A fitted model's guesses for known or invented materials:

Compound & Symmetry & Case & Theory & Remark & Ionisation energy [eV] \\
\hline
Nd3N2OBr & Pnma & (100) surface & ML-r²SCAN+D4 & 4f levels left out & 4.40 \\
(0001)-oriented Ba6Li2Al6Ge2Sb5P3 surface & P3m1 & - & ML-r2SCAN & - & 2.84 \\
(01-12)-oriented calcium titanium silicate surface & P-3m1 & - & ML-r²SCAN+rVV10 & - & 6.94 \\
(111)-oriented indium orthoborate surface & C2/c & - & ML-r²SCAN+rVV10 & - & 6.96 \\
(110)-oriented KNa3Cd4F12 surface & Im-3 & - & ML-r2SCAN & - & 7.42 \\
(0001)-oriented CsLiZn2As2 surface & P-3m1 & - & ML-r²SCAN+rVV10 & - & 1.21 \\
(010)-oriented BiRuO4 surface & Pc & - & ML-r2SCAN & - & 5.76 \\
(1-10)-oriented Gd2Tl3AgMo5O20 surface & P1 & - & ML-r2SCAN & - & 6.33 \\
KAsOF4 & P21/c & (100) surface & ML-r²SCAN+rVV10 & - & 7.47 \\
(10-1)-oriented Ba3LaNb3O12 surface & P-1 & - & ML-r²SCAN+rVV10 & - & 5.35 \\
KSc2AsTe2 & P-3m1 & (01-12) surface & ML-r2SCAN & - & 4.30 \\
(101)-oriented Sr2ZnAsN surface & P21/m & - & ML-r2SCAN & - & 3.20 \\